{"formula": "interface between ScIr and CdSe(0001)", "xc": "ML-DFT (r2SCAN)", "interface energy per unit area [J m⁻²]": 0.0}
{"formula": "In₆LaBa₅", "sg": "#204", "xc": "ML-DFT (r2SCAN)", "bulk modulus K [GPa]": 26}
{"formula": "Ti₂PbRaO₆", "sg": "#5", "case": "neutral point defect V_O, in the oxygen-rich limit", "xc": "ML-r²SCAN+U", "defect formation enthalpy ΔH_f [eV]": 5.1}
{"formula": "amorphous Si78Sn15La7 oxynitride with 23% N", "xc": "ML-r²SCAN with HSE06's shift", "remark": "a learned potential made the glass; this method failed a lab check", "predicted Tauc-plot optical bandgap [eV]": 4.4}
{"formula": "a-ZrO₂/Si₃Y interface", "xc": "ML-DFT (r2SCAN)", "remark": "a learned potential made the glass; this method failed a lab check", "effective gate work function φ_m,eff [eV]": 3.7}
{"formula": "Sc2BiC", "sg": "Pbcm", "case": "(001) surface", "xc": "ML-DFT-PBEsol", "electron work function [eV]": 4.3}
{"formula": "MgBe2(PO4)2", "sg": "P-3", "xc": "ML-DFT (r2SCAN)", "E_f [eV atom⁻¹]": -2.8}
{"formula": "MgTa₂P₂Pd₅W₄", "sg": "#71", "case": "(101)-oriented surface", "xc": "ML-DFT (r2SCAN)", "electron work function [eV]": 4.4}
{"formula": "manganese in rhodium at 600 K", "xc": "ML-DFT (r2SCAN)", "intergranular segregation free energy [eV]": -0.1}
{"formula": "SnSe", "sg": "#62", "case": "point defect In_Sn, in the growth limit that most favours this defect", "xc": "ML-r²SCAN+rVV10 with HSE06 band edges", "remark": "further charges may be stable", "defect formation enthalpy with the Fermi energy at midgap [eV]": 0.5}
{"formula": "K(110) on BN(110) (zinc blende structure)", "xc": "ML-r²SCAN+rVV10 with HSE06 band edges", "n-type Schottky barrier [eV]": 1.1}
{"formula": "Nb₃Ta₆Lu₂YO₂₇", "sg": "#2", "xc": "ML-DFT (r2SCAN)", "CBM effective mass [m_e]": 2.7}
{"formula": "interface between ScNi₅ and Si(001), with segregated Ag", "xc": "ML-r²SCAN with HSE06 band edges", "remark": "this method failed a lab check", "n-type Schottky barrier [eV]": 0.4}
{"formula": "Sc₁₉Sr₇PS₃₃", "sg": "#75", "xc": "ML-DFT (r2SCAN)", "E_f [eV atom⁻¹]": -2.2}
{"formula": "Ag(100) [Fm-3m]/BaF₂(111) [Fm-3m]", "xc": "ML-r²SCAN+rVV10 with HSE06 band edges", "remark": "this method failed a lab check", "n-type Schottky barrier [eV]": 3.3}
{"formula": "Cu₂Ba₂SbAs", "sg": "#194", "xc": "ML-hybrid DFT (HSE06)", "predicted band gap [eV]": 0.0}
{"formula": "W-terminated CuAl2-type W₂B(001) with a Ni(001) overlayer", "xc": "ML-r²SCAN+rVV10", "remark": "this method failed a lab check", "interfacial cleavage energy [J m⁻²]": 5.7}
{"formula": "Cmc21 SrBi2Ta2O9(110) on F-43m ZnTe(110)", "xc": "ML-r²SCAN+rVV10", "remark": "this method failed a lab check", "work of separation (WoS) [J m⁻²]": 0.6}
{"formula": "Ge₁₈As₃₆Se₂₃S₂₃ glass (at.%)", "xc": "ML-r²SCAN+D3", "remark": "a learned potential made the glass", "energy of formation [eV atom⁻¹]": -0.1}
{"formula": "PtAg₂CdCs₂I₈", "sg": "#82", "case": "(110)-oriented surface, from the bulk band edges", "xc": "ML-r²SCAN+rVV10", "VBM depth below vacuum [eV]": 5.5}
{"formula": "monolayer MoS2 on Cu(111)", "xc": "ML-r²SCAN+rVV10 with HSE06 band edges", "remark": "this method failed a lab check", "n-type Schottky barrier [eV]": 0.5}
{"formula": "interface of β-Al₁.₂₅In₀.₅Ga₀.₂₅O₃ with β-Al₀.₅In₀.₂₅Ga₁.₂₅O₃ grown on β-In₀.₂₅Ga₁.₇₅O₃(010)", "xc": "an ML model of a dielectric-dependent hybrid + SOC", "remark": "this method failed a lab check", "conduction-band edge of β-Al₀.₅In₀.₂₅Ga₁.₂₅O₃ above that of β-Al₁.₂₅In₀.₅Ga₀.₂₅O₃ [eV]": -0.2}
{"formula": "OsAg₄Nb₂K₉O₁₇", "sg": "#63", "xc": "ML-DFT (r2SCAN)", "optical dielectric constant calculated with r2SCAN": 4.4}
{"formula": "CrGaNF3", "sg": "P4132", "xc": "ML-r²SCAN+rVV10, quasi-harmonic to first order", "mean linear thermal expansion coefficient at room temperature from r2SCAN [×10⁻⁶ K⁻¹]": 10}